## La3GdO4Cl4 (Pmm2)
ML-r2SCAN meta-GGA results
predicted band-gap energy: 4.40 eV

## cubic FrTlCl₃ (Fm3̄m, #225)
ML-r²SCAN+rVV10 results
predicted band-gap energy: 0.99 eV

## Zn2Rh3GeSi4 (P-4m2)
ML-r2SCAN meta-GGA results
predicted band-gap energy: 0.00 eV

## SrY2Se4 (P2/c)
ML-r2SCAN meta-GGA results
predicted band-gap energy: 1.83 eV

## rhombohedral Ti₂AgB₃ (R3̄m, #166)
ML-r2SCAN meta-GGA results
predicted band-gap energy: 0.00 eV

## tetragonal ScAsSe (P4/nmm, #129)
ML-r²SCAN+rVV10 results
predicted band-gap energy: 0.00 eV

## orthorhombic CaGa₂Se₄ (Fddd, #70)
ML-r²SCANh results
predicted band-gap energy: 3.21 eV

## HfRuIrIn (F-43m)
ML-r2SCAN meta-GGA results
predicted band-gap energy: 0.00 eV